C8H11BO4 (P-1) | ML-r2SCAN+rVV10 | shear modulus: 7 GPa
Rb<sub>12</sub>V<sub>2</sub>Sn<sub>4</sub>GePd<sub>3</sub> (Pmma) | ML-DFT (r2SCAN) | shear modulus: 7 GPa
BeRuSe4 (P21/c) | ML-DFT (r2SCAN) | shear modulus: 78 GPa
Zr<sub>2</sub>AsS (R3m) | ML-DFT-PBEsol | shear modulus: 62 GPa
MnIrSb (F-43m) | ML-DFT (r2SCAN) | shear modulus: 44 GPa
Zr<sub>8</sub>Nb<sub>12</sub>Re<sub>3</sub>Tc (P1) | ML-DFT (r2SCAN) | shear modulus: 46 GPa
Zr<sub>3</sub>Ti<sub>3</sub>SiAs<sub>2</sub> (P-62m) | ML-DFT (r2SCAN) | shear modulus: 88 GPa
Pd<sub>2</sub>OF<sub>3</sub> (Pm) | ML-DFT (r2SCAN) | shear modulus: 27 GPa
Pu<sub>4</sub>MgIr (F-43m) | ML-DFT (r2SCAN) | shear modulus: 29 GPa
Zr2ScRu3 (P4/mmm) | ML-DFT (r2SCAN) | shear modulus: 85 GPa
MgPtGa2 (Cmcm) | ML-DFT (r2SCAN) | shear modulus: 35 GPa
Mn<sub>5</sub>Co<sub>3</sub>Si<sub>16</sub> (P4/mmm) | ML-DFT (r2SCAN) | shear modulus: 126 GPa
Hf<sub>18</sub>Mo<sub>8</sub>C<sub>3</sub> (C2/m) | ML-DFT (r2SCAN) | shear modulus: 68 GPa
LiBaH3 (Pm-3m) | ML-DFT (r2SCAN) | shear modulus: 34 GPa
Ni<sub>2</sub>GeSe<sub>3</sub> (Imm2) | ML-DFT (r2SCAN) | shear modulus: 25 GPa
AlGa2Co6Ge3 (P4/mmm) | ML-DFT (r2SCAN) | shear modulus: 76 GPa